Machine-learning estimates, not calculations

ML-estimated r²SCAN+rVV10 predicts that hexagonal GaN(11-20) grown on orthorhombic LaGaO3(100) has an interface separation energy of 1.6 J/m2. ML-estimated r²SCAN+rVV10 gives orthorhombic SiSe2(110) grown on cubic Si(100) an interface separation energy of 0.4 J/m2. ML-estimated r²SCAN+rVV10 predicts that rhombohedral KYS2(0001) grown on tetragonal Ba2ZnN2(001) has an interface separation energy of 0.59 J/m2. ML-estimated r²SCAN+rVV10 predicts that hexagonal SrPd5(10-10) grown on rhombohedral SrSn2As2(0001) has an interface separation energy of 2.17 J/m2. ML-estimated r²SCAN+rVV10 gives cubic Nb3Sn(111) grown on hexagonal ZrTe(10-11) an interface separation energy of 2.63 J/m2. ML-estimated r²SCAN+rVV10 predicts that cubic YbPd(111) grown on tetragonal NbRu(111) has an interface separation energy of 3.33 J/m2. ML-estimated r²SCAN+rVV10 predicts that tetragonal WB(001) grown on tetragonal CuGaSe2(110) (remark: this method failed a lab check: work of separation) has an interface separation energy of 1.36 J/m2. ML-estimated r²SCAN+rVV10 predicts that P6/mmm ScB2(10-11) on P63/mmc SrCuAs(10-10) (remark: this method failed a lab check: work of separation) has an interface separation energy of 1.51 J/m2.